crystal; space group; theory; result
GaAs2O6; P63; ML-r2SCAN and HSE06; clamped-ion dielectric permittivity ε(∞) 3.08
Mg3Sc2Ga8Te8S10; R-3m; ML-r2SCAN; r2SCAN electronic dielectric constant 6.74
Tl2HfTe3; P21/m; ML-r2SCAN; r2SCAN electronic dielectric constant 12.5
Na3Sm6Tl3Ga4Se18; P-1; ML-HSE06; clamped-ion dielectric permittivity ε(∞) 6.55
SnGe5Si; P21; ML-r2SCAN; clamped-ion dielectric permittivity ε(∞) 16.0
Se4H3Cl4O4Rb; P-1; ML-r2SCAN and r2SCAN+rVV10; clamped-ion dielectric permittivity ε(∞) 3.50
Cs3Na3P2O8; Pmn21; ML-r2SCAN; r2SCAN electronic dielectric constant 2.51
Tl4Ga2O9; Pna21; ML-r2SCAN+U and HSE06; clamped-ion dielectric permittivity ε(∞) 5.19
CsMg(CO3)F; P-6c2; ML-HSE06; clamped-ion dielectric permittivity ε(∞) 2.37
Ba2Sb2Se5; P21/c; ML-r2SCAN and r2SCAN+rVV10; clamped-ion dielectric permittivity ε(∞) 8.0
RbK2Cu3P2; R-3m; ML-HSE06; clamped-ion dielectric permittivity ε(∞) 5.95
Zn3(AsO4)2·2H2O; C2/c; ML-r2SCAN; clamped-ion dielectric permittivity ε(∞) 3.01
K3LuV2O8; P-3m1; ML-HSE06; clamped-ion dielectric permittivity ε(∞) 3.04
TlPbCuSiO4; P-1; ML-PBEsol+U; clamped-ion dielectric permittivity ε(∞) 4.85
Mg5CuO6; P42mc; ML-r2SCAN and HSE06; clamped-ion dielectric permittivity ε(∞) 3.42
Ra2MgWO6; Fm-3m; ML-r2SCAN; clamped-ion dielectric permittivity ε(∞) 4.27